ML estimates for real and hypothetical materials (not first-principles results).

formula & method & remark & result \\
\hline
Pt$_{3}$Sn(111) bonded to Y$_{2}$SiO$_{5}$($\bar{1}$11) (X2 oxyorthosilicate type) & ML-r2SCAN+rVV10 & this method failed a lab check & interfacial work of separation 1.1 J/m^2 \\
glassy W$_{0.5}$Zr$_{0.26}$In$_{0.24}$O$_{2.38}$ & ML-r2SCAN+rVV10 & a learned potential made the glass & ΔE$_{f}$ -2.5 eV atom⁻¹ \\